Surrogate-model predictions

I on Ge's site next to P on Ge's site in diamond-cubic Ge in Fd-3m was studied in ML-predicted HSE06, where its complex binding energy (positive means attraction) for (I(Ge)-P(Ge))•• formed from I(Ge)• + P(Ge)• equals 0.51 eV.
A substitutional palladium atom next to fluorine in an interstitial position (Pd(Si)–Fᵢ) in Si-I was studied in ML-estimated HSE06, where its complex binding energy (positive means attraction) for (Pd(Si)-Fᵢ)• formed from Pd(Si)× + Fᵢ• equals 0.81 eV.
Within surrogate HSE06, a substitutional beryllium impurity at the aluminum site next to oxygen on the aluminum site (Be(Al)–O(Al)) in rhombohedral LaAlO₃ in R3̄c, #167 is found to have a complex binding energy (positive means attraction) for neutral pair from neutral constituents of 2.51 eV.
A substitutional copper impurity at the hafnium site next to lithium in an interstitial position (Cu(Hf)–Liᵢ) in Hf1 O4 Zr1 in Pc, #7 (ordered arrangement of the alloy atoms) was studied in ML-HSE06, where its complex binding energy (positive means attraction) for (Cu(Hf)-Liᵢ)× formed from Cu(Hf)′ + Liᵢ• equals 1.05 eV.
Within estimated HSE06, a substitutional boron impurity at the beryllium site next to a substitutional carbon impurity at the oxygen site (B(Be)–C(O)) in bromellite (BeO) is found to have a complex binding energy (positive means attraction) for (B(Be)-C(O))•••• formed from B(Be)• + C(O)••• of -0.68 eV.
Within ML-HSE06, Li on Al's site next to N on O's site in alpha-Al2O3 in R-3c is found to have a complex binding energy (positive means attraction) for (Li(Al)-N(O))• formed from Li(Al)× + N(O)• of 3.28 eV.
K on B's site next to interstitial Cl in h-BN in P63/mmc was studied in ML-estimated HSE06, where its complex binding energy (positive means attraction) for (K(B)-Clᵢ)′ formed from K(B)′′ + Clᵢ• equals 3.89 eV.
A substitutional titanium impurity at the zirconium site next to manganese in an interstitial position (Ti(Zr)–Mnᵢ) in baddeleyite (ZrO₂) was studied in ML-estimated HSE06, where its complex binding energy (positive means attraction) for (Ti(Zr)-Mnᵢ)•• formed from Ti(Zr)× + Mnᵢ•• equals 0.47 eV.